These calculated values have been blurred a little, so none is exact.

Based on approximate r2SCAN with HSE06 band edges, the Schottky barrier Φ_p for the niobium-germanium–c-BN (001) interface (remark: this method failed its lab check) is estimated at about 2.0 eV.
Next is the scandium dodecaboride–N-terminated diamond (111) interface (remark: this method failed its lab check), where approximate r2SCAN with HSE06 band edges puts the Schottky barrier Φ_p at 2.84 eV.
The approximate r2SCAN with HSE06 band edges prediction for the Schottky barrier Φ_p of SrZr on amorphous ZrO2 (remark: a learned potential made the glass; doubtful) is about 4.42 eV.
The approximate r2SCAN with HSE06 band edges Schottky barrier Φ_p for YB2 on SiGe(110) (remark: this method failed its lab check) is 0.03 eV.
Turning to crystalline MoWN2 on top of a-Al2O3, with 7 O/nm² at the interface (remark: a learned potential made the glass; doubtful), the approximate r2SCAN with HSE06 band edges Schottky barrier Φ_p amounts to about 2.0 eV.
Density functional theory with approximate r2SCAN with HSE06 band edges puts the Schottky barrier Φ_p for the Yb3Ge5–gallium nitride (0001) interface (remark: this method failed its lab check) at 1.25 eV.
Approximate r2SCAN with HSE06 band edges puts the Schottky barrier Φ_p for Zn on AlN(000-1) (remark: this method failed its lab check) at about 2.02 eV.
Within the approximate r2SCAN+rVV10 with HSE06 band edges approximation, the Schottky barrier Φ_p for monolayer SnS on TiC(100) (remark: this method failed a lab check: a barrier's change between two contacts, against spectra) takes the value 0.6 eV.
According to approximate r2SCAN with hybrid band edges, the valence band offset (VBO, barrier for holes) for amorphous Ga0.9Si0.1O1.55 on 4H-SiC (remark: a learned potential made the glass) equals 2.55 eV.
The Schottky barrier Φ_p obtained with approximate r2SCAN with HSE06 band edges for the dicalcium nitride–6H-SiC (000-1) interface (remark: this method failed its lab check) is about 0.45 eV.
With the approximate r2SCAN with HSE06 band edges functional, the Schottky barrier Φ_p for the Mo3S4–6H-SiC (0001) interface (remark: this method failed its lab check) works out to 2.8 eV.
In approximate r2SCAN with HSE06 band edges, the Schottky barrier Φ_p associated with the nickel diarsenide–diamond (111) interface (remark: this method failed its lab check) is 1.46 eV.
Estimated valence band offset (VBO, barrier for holes) for amorphous Ga0.9Hf0.1O1.13N0.28 on In2AsP (remark: a learned potential made the glass; this method failed its lab check) (approximate r2SCAN with hybrid band edges): about 1.78 eV.
For amorphous B0.9Al0.1O1.5 on GaN (remark: a learned potential made the glass), the valence band offset (VBO, barrier for holes) expected from approximate r2SCAN with hybrid band edges is about 2.5 eV.
Density functional theory with approximate r2SCAN with HSE06 band edges puts the Schottky barrier Φ_p for the Ca2In–3C-SiC (110) interface (remark: this method failed its lab check) at 1.74 eV.
For the VNi2–4H-SiC (0001) interface (remark: this method failed its lab check), approximate r2SCAN with HSE06 band edges gives the Schottky barrier Φ_p as about 2.0 eV.
